Surrogate-model predictions

1. orthorhombic CaBr2 (110) on top of orthorhombic LiC (101): estimated r2SCAN+rVV10 separation work 0.2 J/m^2
2. rhombohedral Bi (0001) on top of hexagonal AlN (0001)B: estimated r2SCAN+rVV10 (remark: this method failed a lab check: work of separation) separation work 0.8 J/m^2
3. hexagonal LaCu2 (10-10) on top of fluorite-type PrH2 (110): estimated r2SCAN+rVV10 separation work 1.8 J/m^2
4. AlB2-type ThNi2 (10-10) on top of A15 Nb3Au (111): estimated r2SCAN+rVV10 separation work 4.9 J/m^2
5. hexagonal YGa2 (11-20) on top of hexagonal Sc5Ge3 (0001): estimated r2SCAN+rVV10 separation work 2.5 J/m^2
6. cubic PbTe (100) on top of cubic Cu3NbS4 (110): estimated r2SCAN+rVV10 separation work 0.6 J/m^2
7. rutile RuO2 (100) on top of tetragonal ZnF2 (100): estimated r2SCAN+rVV10 (remark: this method failed a lab check: work of separation) separation work 2.2 J/m^2
8. P-31c Ti6O(0001) on P63mc MgTe(10-10): estimated r2SCAN+rVV10 (remark: this method failed a lab check: work of separation) separation work 1.6 J/m^2
9. fcc Pt (100) on top of rhombohedral BaSiF6 (10-10): estimated r2SCAN+rVV10 (remark: this method failed a lab check: work of separation) separation work 0.3 J/m^2
10. cubic MgPd (110) on top of cubic Nb3Ge (110): estimated r2SCAN+rVV10 separation work 2.9 J/m^2
11. fcc Al (110) on top of cubic KMgF3 (100): estimated r2SCAN+rVV10 (remark: this method failed a lab check: work of separation) separation work 0.4 J/m^2
12. TaN (10-10) [P-6m2] on top of orthorhombic Rb2P3 (111): estimated r2SCAN+rVV10 (remark: this method failed a lab check: work of separation) separation work 0.7 J/m^2
13. B2 TbMg (100) on top of tetragonal TiGa3 (112): estimated r2SCAN+rVV10 separation work 2.7 J/m^2
14. cubic Mo3Si (111) on top of hexagonal MoSe2 (0001): estimated r2SCAN+rVV10 (remark: this method failed a lab check: work of separation) separation work 1.4 J/m^2
15. fcc Pt (110) on top of cubic SrHg (111): estimated r2SCAN+rVV10 separation work 3.2 J/m^2
16. Fm-3m Th(100) on Im-3m V(100): estimated r2SCAN+rVV10 separation work 2.7 J/m^2
17. tetragonal NbP (001) on top of cubic TaC (100): estimated r2SCAN+rVV10 separation work 3.1 J/m^2
18. bcc W (100) on top of orthorhombic HfSi2 (010): estimated r2SCAN+rVV10 separation work 4.9 J/m^2
19. orthorhombic SrZrO3 (010) on top of tetragonal InGaAs2 (100) [zincblende (110)]: estimated r2SCAN+rVV10 separation work 0.8 J/m^2
20. hexagonal Tc (10-11) on top of tetragonal Zr5Te4 (110): estimated r2SCAN+rVV10 separation work 2.3 J/m^2
21. orthorhombic Y3Ge4 (001) on top of orthorhombic Y4C5 (100): estimated r2SCAN+rVV10 separation work 1.3 J/m^2
22. Mg(0001) on LiTaO3(11−20) (lithium niobate structure): estimated r2SCAN+rVV10 (remark: this method failed a lab check: a work of adhesion's change between two substrates) ideal work of separation (W_sep) 1.1 J/m^2
23. cubic Co2MnSi (111) on top of hexagonal Nb4AlC3 (0001): estimated r2SCAN+rVV10 separation work 4.6 J/m^2
24. P63/mmc Ru2B3(10-11) on Pnma NiGe(001): estimated r2SCAN+rVV10 separation work 3 J/m^2